Estimated by a model fitted to DFT

- bcc Li(110)/hexagonal ZrB2(10-11) interface: ML-predicted r²SCAN+rVV10 work of separation 2.13 J/m²
- hexagonal Zr3Al3C5(0001)/cubic ZnSe(110) interface: ML-predicted r²SCAN+rVV10 (remark: this method failed a lab check: work of separation) work of separation 1.27 J/m²
- La(001) deposited on SrO-terminated SrTiO3(001): ML-predicted r²SCAN+rVV10 (remark: this method failed a lab check: a work of adhesion's change between two substrates) work of separation 1.07 J/m²
- bcc Cs(110)/cubic La(100) interface: ML-predicted r²SCAN+rVV10 work of separation 0.37 J/m²
- Ni(001) on ZnTiO3(10−14) (ilmenite structure): ML-predicted r²SCAN+rVV10 (remark: this method failed a lab check: a work of adhesion's change between two substrates) work of separation 1.81 J/m²
- hexagonal Mg(10-10)/monoclinic TaON(100) interface: ML-predicted r²SCAN+rVV10 (remark: this method failed a lab check: work of separation) work of separation 1.5 J/m²
- tetragonal NbAs(103)/antiperovskite Sr3BiN(100) interface: ML-predicted r²SCAN+rVV10 (remark: this method failed a lab check: work of separation) work of separation 1.3 J/m²
- Hf(0001) deposited on PbWO4(001): ML-predicted r²SCAN+rVV10 (remark: this method failed a lab check: a work of adhesion's change between two substrates) work of separation 2.6 J/m²